Output of a DFT surrogate for known or invented materials

* Sr3LaTa6Ge8 (I4/mmm): ML-PBEsol phonon-limited resistivity at 300 K 68 μΩ cm
* CuSb3TePt5 (P6_3/mmc): ML-r2SCAN phonon-limited resistivity at 300 K 32.7 μΩ cm
* LuZr5N6 (C2/m): ML-r2SCAN phonon-limited resistivity at 300 K 17.0 μΩ cm
* ordered NiSb0.5As0.5 (P-6m2): ML-PBEsol + SOC phonon-limited resistivity at 300 K 12.8 μΩ cm
* NbMoSn2 (P-3m1): ML-r2SCAN phonon-limited resistivity at 300 K 34.2 μΩ cm
* UTa2Zn3Ni (C2/c): ML-PBEsol phonon-limited resistivity at 300 K 104 μΩ cm
* Hf2Sn3 (Pmmn): ML-r2SCAN phonon-limited resistivity at 300 K 34.9 μΩ cm
* Ta2Mn3Ge (P6_3/mmc): ML-r2SCAN phonon-limited resistivity at 300 K 90 μΩ cm